Rough figures, taken from calculations and perturbed at random

When one Ti atom in place of a host Hf atom in the first coordination shell of a single Sc atom replacing Hf in Hf0.5Zr0.5O2 in hafnia's polar orthorhombic form, with Hf and Zr in alternate (001) planes is calculated with approximate HSE06, the energy of the 0/-1 transition below the conduction band bottom is 5.2 eV. We ran approximate HSE06 on a complex of an aluminum atom occupying a gallium site and fluorine on the nitrogen site in wurtzite GaN (P63mc) and found that its +2/0 transition level relative to the CBM (downward) is 0.64 eV. When the Be_Si-Ga_Si complex in 4H-SiC is calculated with approximate HSE06, the ε(0/-1) measured down from the conduction band edge is 2.8 eV. We ran approximate HSE06 on the Fe interstitial next to Zn occupying one Si site in silicon and found that its 0/-1 thermodynamic level below the CBM is 0.61 eV. We ran approximate HSE06 on the nearest-neighbour pair of Al at a site normally held by Ti and the N_O substitutional defect in anatase TiO2 and found that its transition level below conduction band (+4/+1) is 1.36 eV. When S occupying one C site adjacent to substitutional S on the C site in diamond is calculated with approximate HSE06, the transition level below conduction band (-1/-2) is 0.11 eV. When Ga on As's site next to In on Ga's site in zinc-blende GaAs (F-43m) is calculated with approximate HSE06, the transition level below conduction band (0/-1) is 0.77 eV. When one Sc atom in place of a host Zr atom paired with one N atom in place of a host O atom at nearest-neighbour distance in monoclinic ZrO2 (P21/c) is calculated with approximate HSE06 (remark: the host may rearrange around N_O–Sc_Zr(+3)), the transition level below conduction band (+3/+2) is 3.73 eV. We ran approximate HSE06 on a single Hf atom replacing Y directly beside O at an interstitial site in C-type Y2O3 and found that its ε(-1/-2) measured down from the conduction band edge is 0.28 eV. We ran approximate HSE06 on Mg on B's site next to Si on B's site in h-BN (P63/mmc) (remark: the host may rearrange around Mg_B–Si_B(-1)) and found that its 0/-1 thermodynamic level below the CBM is 1.47 eV. When O substituting for F in fluorite CaF2 is calculated with approximate HSE06, the distance of the 0/-1 level below the conduction band is 5.19 eV.